Machine-learning estimates, not calculations

bct Pa(110)/cubic Cu3NbSe4(110) stack; ML-predicted r2SCAN+rVV10 (remark: this method failed a lab check: work of separation); interfacial work of separation 2.04 J m-2
R3m GeTe(11-20) on Cmc21 Sr2Nb2O7(010); ML-predicted r2SCAN+rVV10; interfacial work of separation 0.35 J m-2
cubic ScAuSn(110)/monoclinic BiO2(11-1) stack; ML-predicted r2SCAN+rVV10; interfacial work of separation 3.19 J m-2
Ca(001) deposited on MgB-terminated MgB2(10−14) (aluminium diboride type); ML-predicted r2SCAN+rVV10 (remark: this method has passed no lab check, and failed one on pairs that react); interfacial work of separation 1.87 J m-2
delafossite PtCoO2(11-20)/cubic Pd3Sn(100) stack; ML-predicted r2SCAN+rVV10; interfacial work of separation 2.42 J m-2
B32 LiGa(111)/cubic AlSb(111)A stack; ML-predicted r2SCAN+rVV10 (remark: this method failed a lab check: work of separation); interfacial work of separation 1.32 J m-2
β-Co(111)/face-centered cubic Pd(110) stack; ML-predicted r2SCAN+rVV10; interfacial work of separation 3.5 J m-2
cubic SrZrO3(110)/orthorhombic Pb2OClF(010) stack; ML-predicted r2SCAN+rVV10; interfacial work of separation 0.88 J m-2
Pnma ZrPtGe(001) on P63/mmc Hf(10-11); ML-predicted r2SCAN+rVV10; interfacial work of separation 4.27 J m-2
trigonal Ag2BaS2(0001)/orthorhombic Ca2SnO4(010) stack; ML-predicted r2SCAN+rVV10; interfacial work of separation 0.96 J m-2
Cmc21 MoP2(021) on I4/mmm NbGa3(001); ML-predicted r2SCAN+rVV10; interfacial work of separation 2.66 J m-2
trigonal Ho2O2Se(0001)/cubic BAs(111)A stack; ML-predicted r2SCAN+rVV10; interfacial work of separation 2.14 J m-2
P6/mmm TiB2(0001) on Fm-3m Ag(111); ML-predicted r2SCAN+rVV10; interfacial work of separation 3.72 J m-2
I4/mmm In(101) on Immm CsO(010); ML-predicted r2SCAN+rVV10 (remark: this method failed a lab check: work of separation); interfacial work of separation 0.53 J m-2
Fm-3m DyH2(110) on Pnnm CuSe2(010); ML-predicted r2SCAN+rVV10; interfacial work of separation 2.26 J m-2
P63/mmc Ru(10-10) on R-3m KLaO2(0001); ML-predicted r2SCAN+rVV10 (remark: this method failed a lab check: work of separation); interfacial work of separation 0.64 J m-2
cubic Ca(100)/zircon-type ZrSiO4(110) stack; ML-predicted r2SCAN+rVV10 (remark: this method failed a lab check: work of separation); interfacial work of separation 1.18 J m-2
cubic AuZn(100)/hexagonal Re(10-10) stack; ML-predicted r2SCAN+rVV10; interfacial work of separation 3.28 J m-2
P42/mnm MoO2(001) on Immm LiC(101); ML-predicted r2SCAN+rVV10 (remark: this method failed a lab check: work of separation); interfacial work of separation 1.08 J m-2
Fm-3m Pd(110) on P63/mcm Hf5Si3(10-10); ML-predicted r2SCAN+rVV10; interfacial work of separation 5.41 J m-2
hexagonal Nb3Te4(10-10)/cubic TmMg(100) stack; ML-predicted r2SCAN+rVV10; interfacial work of separation 2.19 J m-2
trigonal Ag2F(01-11)/tetragonal MoB(001) stack; ML-predicted r2SCAN+rVV10; interfacial work of separation 2.23 J m-2
orthorhombic V2C(110)/tetragonal TiGa3(112) stack; ML-predicted r2SCAN+rVV10; interfacial work of separation 3.87 J m-2
antifluorite Ir2P(100)/hexagonal Ti2GaC(0001) stack; ML-predicted r2SCAN+rVV10; interfacial work of separation 6.57 J m-2
rhombohedral KHoS2(10-14)/tetragonal AlGaAs2(100) [zincblende (110)] stack; ML-predicted r2SCAN+rVV10; interfacial work of separation 0.74 J m-2
cubic Laves phase YRh2(100)/hexagonal MoC(10-10) stack; ML-predicted r2SCAN+rVV10; interfacial work of separation 4.11 J m-2
CuZn(110) deposited on SiO2(001) (α-cristobalite structure); ML-predicted r2SCAN+rVV10 (remark: this method failed a lab check: a work of adhesion's change between two substrates); interfacial work of separation 1.51 J m-2
C2/c Nb2O5(001) on P-3m1 Li2CeP2(10-11); ML-predicted r2SCAN+rVV10; interfacial work of separation 0.56 J m-2
A15 W(110)/cubic Co2MnGa(110) stack; ML-predicted r2SCAN+rVV10; interfacial work of separation 4.87 J m-2
orthorhombic YFeO3(110)/rhombohedral RhF3(01-12) stack; ML-predicted r2SCAN+rVV10; interfacial work of separation 2.06 J m-2
P6/mmm CoSn(10-10) on Pm-3m Mg3NF3(100); ML-predicted r2SCAN+rVV10 (remark: this method failed a lab check: work of separation); interfacial work of separation 1.21 J m-2
trigonal Co2AlSi2(0001)/hexagonal MoSe2(0001) stack; ML-predicted r2SCAN+rVV10 (remark: this method failed a lab check: work of separation); interfacial work of separation 0.38 J m-2